Surrogate-model predictions for known or invented materials.

When In₅Al intermetallic (space group P6̄2m) is calculated with ML-r2SCAN, the plasma frequency is 9.07 eV. We ran ML-r2SCAN on the (0001) face of thallium lanthanum telluride Tl₃LaTe₃ (space group R3̄) and found that its ionisation energy is 4.29 eV. When melt-quenched amorphous Si₂₄.₇Al₁₅.₁O₃₆.₁N₂₄.₁ is calculated with ML-r2SCAN+rVV10 (remark: a learned potential made the glass), the modulus of elasticity is 161 GPa. When the (100) surface of LiCr5S8 (space group Cm) (from the bulk band edges) is calculated with ML-HSE06, the ionisation energy is 6.20 eV. We ran ML-r2SCANh on Li₂BiSbSe₂S₂ (space group R3̄m) and found that its optical dielectric constant is 9.8. When the (001) face of sodium scandium oxide Na₃ScO₃ (space group Pnma) is calculated with ML-r2SCAN+U, the ionisation energy is 3.83 eV. When the (20-1) surface of Tb2Se3 (space group C2/m) is calculated with ML-r2SCAN, the adsorption energy of H₂O calculated with the r²SCAN functional is -0.91 eV. We ran ML-r2SCAN+rVV10 on trigonal HfSe₂(0001) with a tetragonal Ba₂ZnN₂(110) overlayer (remark: this method failed a lab check) and found that its work of separation per unit area is 0.63 J m⁻². We ran ML-HSE06+SOC on the AlAs/Al₀.₉₃₇₅Ga₀.₀₆₂₅As₀.₉₃₇₅Sb₀.₀₆₂₅ interface, pseudomorphic on GaAs(001) (remark: this method failed a lab check) and found that its conduction band offset of Al₀.₉₃₇₅Ga₀.₀₆₂₅As₀.₉₃₇₅Sb₀.₀₆₂₅ with respect to AlAs is 0.01 eV. When Im-3m V(110) on P-421c Pd4S(001) is calculated with ML-r2SCAN+rVV10 (remark: this method failed a lab check), the work of separation per unit area is 5.16 J m⁻². We ran ML-r2SCAN on the (112) face of lanthanum rhodium phosphide LaRh₃P (space group I4mm) and found that its WF is 3.93 eV. When Ca₆Ge₂NF (space group Fm3̄m) is calculated with ML-r2SCAN (remark: without LO-TO splitting), the highest optical phonon frequency at Γ is 455 cm^-1.